Estimated by a model fitted to DFT

Formula  Space group  Case  Theory  Result
CuAu-I ordered InGaAs2  -  nearest-neighbor pair of substitutional Si on the In sublattice and a Lu_In substitution, an ordered alloy  surrogate HSE06  binding energy when E_F lies at mid-gap 0.02 eV
rutile SnO2  -  nearest-neighbor pair of carbon on the tin site and substitutional boron on the tin sublattice  ML-estimated HSE06  binding energy for B_Sn(0) + C_Sn(+1) → B_Sn–C_Sn(+1) 1.37 eV
quartz-type GeO2  -  Sc substituting for Ge beside an Al atom occupying a Ge site  surrogate HSE06  binding energy of the -1 complex 0.62 eV
m-HfO2  -  vacant Hf site beside La substituting for Hf  estimated HSE06  energy released by the reaction La_Hf(-1) + v_Hf(+1) → La_Hf–v_Hf(0) 1.34 eV
diamond-cubic Ge  Fd-3m  first-neighbour pair formed by Co at an interstitial site and substitutional In on the Ge site  ML-predicted HSE06  equilibrium binding energy at the valence band's top 0.38 eV
c-Si  -  Ni_i interstitial beside a Co atom at an interstitial site  ML-estimated HSE06  binding energy for E_F pinned at the valence band's top 0.11 eV
zinc-blende InP  -  aluminum substituting for indium paired with substitutional cadmium on the indium sublattice  estimated HSE06  binding energy (positive if they attract) (between neutral defects) 0.01 eV
wurtzite GaN  -  one Y atom in place of a host Ga atom paired with a vacancy on the Ga sublattice at nearest-neighbour distance  surrogate HSE06  pair binding energy at total charge 0 0.57 eV
Si2N2O  Cmc21  nearest-neighbour pair of an empty O lattice site and Cd at a site normally held by Si  estimated HSE06  association energy for Cd_Si(-2) + v_O(0) → Cd_Si–v_O(-2) 1.48 eV
sapphire (Al2O3)  -  complex of arsenic in place of one aluminum atom and substitutional niobium on the aluminum sublattice  ML-predicted HSE06  pair binding energy (As_Al(-2) + Nb_Al(-1) → As_Al–Nb_Al(-3)) 0.64 eV
fluorite CeO2  -  Co_i interstitial beside Be on the Ce site  ML-estimated HSE06  energy gain upon Be_Ce(-2) + Co_i(+2) → Be_Ce–Co_i(0) 1.99 eV
wurtzite AlN  -  O on N's site next to Ta on Al's site  ML-estimated HSE06  complex binding energy, O_N(0) + Ta_Al(0) → O_N–Ta_Al(0) 1.48 eV
bulk hexagonal BN  -  Al at a site normally held by B immediately neighbouring one O atom in place of a host N atom  surrogate HSE06  neutral binding energy 2.38 eV
4H-SiC  -  O_C substitutional defect and Be substituting for C on neighbouring sites  estimated HSE06  charge-neutral pair binding energy 4.5 eV
zircon-type HfSiO4  -  first-neighbour pair formed by an interstitial H atom and an extra Cu atom between lattice sites  surrogate HSE06  reaction energy gain for Cu_i(-1) + H_i(-1) → Cu_i–H_i(-2) 0.25 eV
crystalline InGaZnO4, with Ga and Zn ordered in rows  -  Sc_In substitutional defect as a nearest neighbour of Sb at a site normally held by In  ML-predicted HSE06  stabilization energy of the pair in Sb_In(+2) + Sc_In(0) → Sb_In–Sc_In(+2) 0.08 eV
HfZrO4  Pc  Fe on Zr's site next to N on O's site, an ordered alloy  estimated HSE06  binding energy at E_F = mid-gap -0.06 eV
beta-Si3N4  -  Sn-on-Si substitution paired with an interstitial Na atom at nearest-neighbour distance  ML-HSE06  binding energy (Fermi level at mid-gap) 0.14 eV
monoclinic ZrO2  P21/c  substitutional Y on the Zr site as a nearest neighbour of the Mn_Zr substitutional defect  ML-predicted HSE06  binding energy (positive if they attract) (Mn_Zr(+2) + Y_Zr(-1) → Mn_Zr–Y_Zr(+1)) 0.59 eV
c-In2O3  -  nearest-neighbour configuration of Sb at a site normally held by In and one Zr atom in place of a host In atom  estimated HSE06  binding energy for E_F pinned at the conduction band's bottom -0.62 eV
rhombohedral LaAlO3  R-3c  vacancy left by a missing Al atom adjacent to a single Cu interstitial  estimated HSE06  binding energy (positive if they attract) (v_Al(-3) + Cu_i(+1) → v_Al–Cu_i(-2)) 2.13 eV
2H-WSe2  -  complex of Zn occupying one W site and Ti substituting for W at nearest-neighbour separation  ML-HSE06  binding energy (positive if they attract) (Fermi level at the conduction band's bottom) -1.68 eV
bixbyite Y2O3  -  nearest-neighbor pair of a K atom occupying an Y site and a Be atom occupying an Y site  estimated HSE06  binding energy in the neutral charge state 1.67 eV
beta-Ga2O3  C2/m  substitutional Ta on the Ga site immediately neighbouring one S atom in place of a host O atom  ML-estimated HSE06  defect-pair binding energy for S_O(0) + Ta_Ga(+2) → S_O–Ta_Ga(+2) -0.37 eV
α-quartz SiO2  -  N_O-Te_O complex  surrogate HSE06  complex binding energy, N_O(+1) + Te_O(+1) → N_O–Te_O(+2) 1.92 eV
zincite (ZnO)  -  I at a site normally held by O paired with an extra Cu atom between lattice sites at nearest-neighbour distance  surrogate HSE06  fixed-charge binding energy (q = +2) -0.29 eV
diamond  -  single Ge atom replacing C and the In-on-C substitution side by side  ML-predicted HSE06  energy lowering upon pairing, Ge_C(0) + In_C(0) → Ge_C–In_C(0) -1.05 eV